Properties predicted by machine learning for possibly hypothetical materials:

When the Ca (001)/C49-structured TiSi<sub>2</sub> (111) interface is calculated with ML-r²SCAN+rVV10 (remark: this method failed a lab check), the ideal work of separation is 1.8 J/m².

We ran ML-r²SCAN+rVV10 on the Ti (0001)/YPO<sub>4</sub> (100) interface (remark: this method failed a lab check) and found that its ideal work of separation is 1.5 J/m².

When the Sc (0001)/LiGaO<sub>2</sub> (100) interface is calculated with ML-r²SCAN+rVV10 (remark: this method failed a lab check), the ideal work of separation is 3.7 J/m².

When the V (110)/β-gallia-structured Ga<sub>2</sub>O<sub>3</sub> (010) interface is calculated with ML-r²SCAN+rVV10 (remark: this method failed a lab check), the ideal work of separation is 3.8 J/m².

We ran ML-r²SCAN+rVV10 on Pd(001) on HfC(110) (rock salt structure) (remark: this method failed a lab check) and found that its ideal work of separation is 4.6 J/m².

We ran ML-r²SCAN+rVV10 on the Ni (001)/Sc-terminated ScB<sub>2</sub> (0001) interface (remark: this method failed a lab check) and found that its ideal work of separation is 4.6 J/m².

We ran ML-r²SCAN+rVV10 on the CuZn (110)/Pt<sub>2</sub>Si (112) interface (remark: this method failed a lab check) and found that its ideal work of separation is 3.0 J/m².

We ran ML-r²SCAN+rVV10 on the Cu (111)/Sr-terminated SrZrO<sub>3</sub> (010) interface (remark: this method failed a lab check) and found that its ideal work of separation is 0.9 J/m².

When the Li (110)/Nb-terminated NbB<sub>2</sub> (0001) interface is calculated with ML-r²SCAN+rVV10 (remark: this method failed a lab check), the ideal work of separation is 2.3 J/m².

We ran ML-r²SCAN+rVV10 on the Pt (001)/NiGe (111) interface (remark: this method failed a lab check) and found that its ideal work of separation is 3.7 J/m².

We ran ML-r²SCAN+rVV10 on the Pb (001)/Ti-terminated Ti<sub>2</sub>SC (0001) interface (remark: this method failed a lab check) and found that its ideal work of separation is 2.7 J/m².

We ran ML-r²SCAN+rVV10 on the Pd (001)/Li<sub>3</sub>PO<sub>4</sub> (010) interface (remark: this method failed a lab check) and found that its ideal work of separation is 0.8 J/m².

We ran ML-r²SCAN+rVV10 on the Bi (0001)/Zr-terminated SrZrO<sub>3</sub> (101) interface (remark: this method failed a lab check) and found that its ideal work of separation is 0.4 J/m².

When Ce(111) on TiO2(001) (brookite structure) is calculated with ML-r²SCAN+rVV10 (remark: this method failed a lab check), the ideal work of separation is 2.4 J/m².

When the Sn (100)/BaO-terminated BaTiO<sub>3</sub> (001) interface is calculated with ML-r²SCAN+rVV10 (remark: this method failed a lab check), the ideal work of separation is 0.5 J/m².

When the Mo (110)/V-terminated V<sub>2</sub>AlC (0001) interface is calculated with ML-r²SCAN+rVV10 (remark: this method failed a lab check), the ideal work of separation is 5.7 J/m².

We ran ML-r²SCAN+rVV10 on Na(110) on Ta2Si(101) (CuAl2 structure) (remark: this method failed a lab check) and found that its ideal work of separation is 1.4 J/m².

When the Cr (110)/rutile-structured GeO<sub>2</sub> (101) interface is calculated with ML-r²SCAN+rVV10 (remark: this method failed a lab check), the ideal work of separation is 3.2 J/m².

When the CuZn (110)/AlF<sub>3</sub> (10−10) interface is calculated with ML-r²SCAN+rVV10 (remark: this method failed a lab check), the ideal work of separation is 0.2 J/m².

When Sn(100) on V-ended SrVO3(001) (cubic perovskite structure) is calculated with ML-r²SCAN+rVV10 (remark: this method failed a lab check), the ideal work of separation is 0.7 J/m².

We ran ML-r²SCAN+rVV10 on the Ru (0001)/SnO<sub>2</sub> (100) interface (remark: this method failed a lab check) and found that its ideal work of separation is 2.2 J/m².

We ran ML-r²SCAN+rVV10 on the W (110)/ScN (001) interface (remark: this method failed a lab check) and found that its ideal work of separation is 2.3 J/m².

When the TiN (001)/CaCO<sub>3</sub> (10−14) interface is calculated with ML-r²SCAN+rVV10 (remark: this method failed a lab check), the ideal work of separation is 0.7 J/m².

When the Bi (0001)/B-terminated TiB<sub>2</sub> (0001) interface is calculated with ML-r²SCAN+rVV10 (remark: this method failed a lab check), the ideal work of separation is 1.5 J/m².